Estimates only: a machine-learned model predicted what each named method would give, and no value below is a calculation or measurement. Some random noise has been added.

Entry for the complex formed by Au substituting for Ga and Li substituting for Ga in beta-Ga2O3 (C2/m): ML-estimated HSE binding energy (positive if they attract) (between neutral defects) = 1.01 eV.
The table lists the ML-estimated r²SCAN+rVV10 work of adhesion (energy per area to part the interface into relaxed surfaces, leaving the impurity where the energy is lower) for Rh(001) on MoN(101̄1) (δ-MoN structure) with oxygen impurities at 1.0e15 cm⁻² trapped beneath the film (remark: this method has passed no lab check, and failed one on pairs that react) as about 2.0 J/m2.
In the ML-estimated HSE description of Cr substituting for Si neighboring Fe substituting for Si in zinc-blende Si0.5Ge0.5 (chemically ordered alloy), the binding energy (neutral defects, positive = bound) is 0.71 eV.
If ML-estimated HSE is used for the Au–Sc complex (Au_Ti–Sc_Ti) in tetragonal SrTiO3, the resulting binding energy (positive if they attract) (between neutral defects) is about 0.1 eV.
The binding energy (positive if they attract) (between neutral defects) that ML-estimated HSE assigns to the Mn$_\text{Ge}$–Pd$_\text{i}$ complex in zinc-blende SiGe (atomically ordered alloy) is about 1.6 eV.
In the ML-estimated r²SCAN description of the PdSi (MnP type)/Si(110) heterointerface hosting a single chlorine interstitial (remark: an idealized interface), the segregation energy (energy change on moving the dopant from inside the semiconductor to its most stable interface site) is about -3.05 eV.
Note on aluminum on the Ge sublattice at the interface between Re (hcp) and Ge(001) (remark: an idealized interface): segregation energy (minimum dopant energy over interface sites minus its energy within the semiconductor) with ML-estimated r²SCAN is -1.07 eV.
What does ML-estimated r²SCAN give for the segregation energy of beryllium substituting for Si at the Si(001) face beneath a layer of Si₀.₉Ge₀.₁O₂ (remark: an idealized interface; a learned potential made the glass)? -0.8 eV.
If you need the segregation energy per dopant atom for interstitial niobium at the junction of Ta₅Si₃ (relaxed from COD 1528331) and Si(111) (remark: an idealized interface), ML-estimated r²SCAN gives about -2.2 eV.
With exchange and correlation described by ML-estimated HSE, the pairing energy for neutral defects (isolated defects minus complex) for interstitial Ag next to interstitial Co in zinc-blende SiGe (F-43m, an ordered alloy) is 0.4 eV.
Property: best-site segregation energy (interface minus semiconductor interior); system: an interface between YGe and Ge(001) containing the Co_i defect (remark: an idealized interface); ML-estimated r²SCAN value: -1.66 eV.
